Machine-learning estimates, not calculations

[surrogate HSE06] zinc-blende GaP, nearest-neighbor pair of a Sc atom occupying a Ga site and a Ga_P substitution: binding energy of the +1 complex = 0.3 eV